Surrogate-model predictions for known or invented materials:

La3HfZr2P6 [C2/m, #12] by ML-r2SCAN+rVV10 → imaginary part of the dielectric constant due to interband transitions at 3 eV 10.1
BiPdAuSn [P4/mmm] by ML-r²SCAN → imaginary part of the dielectric constant due to interband transitions at 3 eV 10.4
Mg6RhZn [I4/mmm, #139] by ML-r²SCAN → imaginary part of the dielectric constant due to interband transitions at 3 eV 9.0
La3P2YIn3 [P-62m] by ML-r²SCAN → imaginary part of the dielectric constant due to interband transitions at 3 eV 13.4
CrGe2Co3 [Pmc2_1, #26] by ML-r²SCAN → imaginary part of the dielectric constant due to interband transitions at 3 eV 15.2
Y2CoCuB2N2 [P-4m2, #115] by ML-r²SCAN → imaginary part of the dielectric constant due to interband transitions at 3 eV 7.9
Pd4RuIn2 [C2/m, #12] by ML-r²SCAN → imaginary part of the dielectric constant due to interband transitions at 3 eV 11.3
BaLa3Al [Cmmm, #65] by ML-r²SCAN → imaginary part of the dielectric constant due to interband transitions at 3 eV 8.1